Learned estimates of DFT results (not first-principles results):

Ir1 Sb1 Zn2 [#63] by ML-r2SCAN+rVV10 -> 633 nm reflectance 51.3 %
Ge2 La5 Ni1 [#55] by ML-r2SCAN -> 633 nm reflectance 51.2 %
Ag3 Ir2 Ni21 Re14 [#194] by ML-r2SCAN -> 633 nm reflectance 64.7 %
PuNi3 [Pm-3m] by ML-r2SCAN -> 633 nm reflectance 56.5 %
H1 In2 V1 [#99] by ML-r2SCAN+rVV10 -> 633 nm reflectance 60.4 %
Bi1 Rh1 Te1 [#31] by ML-r2SCAN -> 633 nm reflectance 54.1 %
Ba29 Cu21 Pt7 Zn2 [#38] by ML-r2SCAN -> 633 nm reflectance 50.9 %
Cu1 Sb2 Y1 [#129] by ML-r2SCAN -> 633 nm reflectance 49.2 %
TbCuSi [P63/mmc] by ML-r2SCAN -> 633 nm reflectance 60.6 %
Ba1 Bi1 Pd2 [#141] by ML-r2SCAN+rVV10 -> 633 nm reflectance 44.0 %
Au6 Ba1 Pd3 Ru3 [#12] by ML-r2SCAN -> 633 nm reflectance 60.4 %
Fe6 Mn3 P7 Sr3 Y3 [#63] by ML-r2SCAN -> 633 nm reflectance 45.0 %